compound	symmetry	case	functional	remark	acceptor ionization energy (0/−) [eV]
YWN3	C2/c	Ni on W's site	ML-HSE06	further charges may be stable	1.29
SnTe	Pnma	Br on Te's site	ML-r²SCAN+rVV10 with HSE06 band edges	further charges may be stable	0.62
ZnInCrSe4	Imma	zinc vacancy	ML-r²SCAN+rVV10 with HSE06 band edges	further charges may be stable	0.26
cadmium telluride (CdTe)	P6_3mc	cobalt-on-cadmium substitution	ML-r²SCAN+rVV10 with HSE06 band edges	further charges may be stable	1.45
Ba2Ge3O8	P2_1/c	vanadium-on-germanium substitution	ML-HSE06	further charges may be stable	4.40
indium germanate (In2Ge2O7)	C2/m	indium-on-germanium antisite defect	ML-r²SCAN with HSE06 band edges	further charges may be stable	1.43
TiZn3In8Sn4As16	P2_1	manganese-on-tin substitution	ML-HSE06	further charges may be stable	0.07
Bi5CuS8	C2	cobalt-on-copper substitution	ML-HSE06	further charges may be stable	1.25